Estimates, from a fitted model

# ML-estimated volume per atom [Å³]
BaCuSeO6 (C2) = 14.69
monoclinic Pr2B3Ag3O9 (P2_1/c, no. 14) = 12.82
Zn0.25Pb0.75Zr0.14Ti0.56Pd0.3O3 = 12.92
K2Mo7Cl18 = 24.5
V2Ba3H6Sb6O24 = 12.57
InTa3O6 = 13.44
EuLi2GeO4 = 11.96
Er4Si6Rh7 = 16.05
EuSn2N2O2 = 14.30
Nd4Si2S3O7 = 15.69
In15La2SrRb7O30 = 15.35
CuNd4Te5Cl3N15 = 19.31
I8SeOF8 = 26.1
HfHg2I2N2 = 24.4
NaSr2V3H6O14 = 11.46
Sr17La16Zn8Pt4O57 = 14.52
KMgPO4 (potassium magnesium phosphate) = 14.01
Nb0.3V0.7B2 = 8.19
Cu6IrSi = 12.13
LiVCO5 = 11.24
PdSn2Ba = 27.0
La2B5H9C4N15 = 11.07
SrCsAsS4 = 29.1
K2RbSc3F12 = 15.50